Predictions of a model fitted to DFT for known or invented materials (not calculations)

[ML-r2SCAN on a learned potential's paths] Y2PtHf10 (I4/mmm), Hf migration by the vacancy mechanism, path: the easiest: barrier height for migration = 0.9 eV
[ML-r2SCAN with HSE06 band edges] ZrZn on aluminum arsenide (110) (remark: this method failed a lab check): barrier height ΦBn = 0.6 eV
[ML-r2SCAN+rVV10] PH₁₀C₁₂NCl₂ (P2₁/c): electron effective mass = 5 mₑ
[ML-RPBE] Ge2Pd5Pt5 (C2/m), (311) surface: ΔE_CO* (RPBE) = -1.7 eV
[ML-r²SCAN] Gd1 O4 V1 (P2₁/c): isotopically pure average lattice thermal conductivity at 300 K (r2SCAN, BTE) = 2.4 W m-1 K-1
[ML-r2SCAN, quasi-harmonic to first order] Pt1 V8 (I4/mmm): direction-averaged linear expansion coefficient αL(300 K) computed with the r2SCAN functional = 7 ×10⁻⁶ K⁻¹
[ML-r2SCAN+rVV10] a-Ge₀.₄₃Ta₀.₄₁Ca₀.₁₆O₂.₀₄₅ (remark: a learned potential made the glass): Young's modulus = 74 GPa
[ML-r²SCAN] B2 Pd1 Sb1 (P-6m2): shear elastic modulus = 47 GPa